Y12Mg3Sc8Al2In15 [I4mm] / ML-r²SCAN / ρ(300 K): 67 micro-ohm cm